Estimates, from a fitted model

# ML-estimated heat conductivity [W/mK]; ML-estimated α_L [10⁻⁶/K]
KYb₄ErSe₈ (potassium ytterbium erbium selenide): 1.02 13.8
Ca₅Ag₁₄P₈ (calcium silver phosphide): 1.16 18.2
Li₂ZrSO₆: 3.14 13.0
Ga₅O₁₂Pr₃: 6.4 8.0
Ca₀.₃Ba₀.₇O (calcium barium oxide): 1.79 15.3
HfSn₀.₀₆Ge₀.₉₄ (hafnium tin germanide): 7.3 9.8
CsBa3Ag2Br9: 0.311 29.8
Pd₀.₆₅Ru₀.₃₅NdS (palladium ruthenium neodymium sulfide): 6.1 11.5
Li₀.₇₄Ag₀.₂₆InSe₂ (lithium silver indium selenide): 1.91 11.0
CsLi₂Cl₃ (cesium lithium chloride): 0.89 45.3
Sn0.15Ge0.85: 5.2 6.8
InGeS₃: 1.89 11.8
Li₂Zn₂AsOF₉: 1.69 17.7
Gd2Yb2Nd2Si6O21: 3.35 4.3
Cs3La2I6Br3: 0.416 30.9
Ca0.85Zn0.15MgGe: 1.73 16.3